Estimates from a network trained on simulations for possibly hypothetical materials (not calculations):

Calculations on Na2AlNbO5 (space group C2/c) with ML-DD-r2SCANH with spin-orbit coupling yield a predicted VBM–CBM gap of 6.0 eV.
Calculations on amorphous Ge29Si7Se64 with ML-r2SCAN+D3 (remark: a learned potential made the glass) yield a per-atom formation energy of -0.2 eV/atom.
Calculations on CdGa4Sb4S(11-23) (space group R3m) with ML-r2SCAN+rVV10 yield a γ_surf of 0.8 J/m^2.
With ML-r²SCAN, we obtain for Sr3Si9B36C (space group R3m) a valence-band hole effective mass of 0.8 m₀.
Calculations on Mg22ScIn19Ir9 (space group R-3m) with ML-r²SCAN yield a ρ(300 K) of 36 uOhm cm.
Calculations on a missing O atom in CuRuO3F (space group P-1) with ML-r2SCAN with HSE06 band edges (remark: further charges may be stable) yield a (+/0) CTL above the VBM of 1.3 eV.
Calculations on a 4H-SiC channel with an a-P0.6Nd0.4O1.5 dielectric with ML-r2SCAN with hybrid band edges (remark: a learned potential made the glass; this method failed a lab check; 4f levels left out) yield a conduction-edge offset (P0.6Nd0.4O1.5 minus 4H-SiC) of 2.7 eV.
Calculations on a-Ni74B16C5Co5 with ML-r²SCAN (remark: a learned potential made the glass) yield an energy of formation ΔEf of 0.0 eV/atom.